Machine-learning estimates, not calculations

[estimated r2SCAN+rVV10] MgAu(111) deposited on Mo3B2(100): separation work = 2.72 J m⁻²